Estimated by a model fitted to DFT

{"formula": "4H-silicon carbide", "sg": "P6₃mc", "case": "Sc_Si-Mn_Si complex", "xc": "ML-HSE06", "binding energy for Mn_Si⁰ + Sc_Si¹⁻ -> (Mn_Si-Sc_Si)¹⁻ (positive = bound) [eV]": 0.16}
{"formula": "alpha-quartz SiO2", "sg": "P3221", "case": "Cd on Si's site next to Te on O's site", "xc": "ML-predicted HSE06", "binding energy for Cd_Si⁰ + Te_O¹⁺ -> (Cd_Si-Te_O)¹⁺ (positive = bound) [eV]": 5.15}
{"formula": "hafnia", "sg": "Pca2₁", "case": "Si_Hf-Sc_Hf complex", "xc": "ML-predicted HSE06", "binding energy for neutral defects (positive = bound) [eV]": 0.62}
{"formula": "monoclinic zirconium dioxide", "case": "Sb_Zr-In_Zr complex", "xc": "ML-estimated HSE06", "binding energy for In_Zr¹⁻ + Sb_Zr¹⁺ -> (In_Zr-Sb_Zr)⁰ (positive = bound) [eV]": 0.32}
{"formula": "diamond cubic Si", "sg": "Fd-3m", "case": "P on Si's site next to interstitial Cr", "xc": "estimated HSE06", "binding energy for P_Si¹⁺ + Crᵢ⁰ + e⁻ -> (P_Si-Crᵢ)⁰ (positive = bound) [eV]": 0.16}